Surrogate-model predictions

estimated r2SCAN+rVV10 gives the tantalum phosphide (001) (I4_1md)/Hf5Si3(0001) (P6_3/mcm) interface a work of separation per unit area of 4.3 J m-2.

estimated r2SCAN+rVV10 predicts that the ruthenium aluminide (110) (Pm-3m)/dititanium oxide (01-11) (P-3m1) interface has a work of separation per unit area of 3.9 J m-2.

estimated r2SCAN+rVV10 gives the palladium(110) (Fm-3m)/RbLaS2(0001) (R-3m) interface (remark: this method failed a lab check: work of separation) a work of separation per unit area of 0.4 J m-2.

estimated r2SCAN+rVV10 predicts that the dimolybdenum nitride (001) (I4_1/amd)/rubidium fluoride (100) (Fm-3m) interface (remark: this method failed a lab check: work of separation) has a work of separation per unit area of 0.6 J m-2.